Machine-learning estimates, not calculations

According to ML-estimated HSE06, calcium substituting for hafnium next to interstitial nitrogen in monoclinic HfO2 (remark: shallow levels aren't counted) has a transition level above valence band (-1/-3) of 3.22 eV.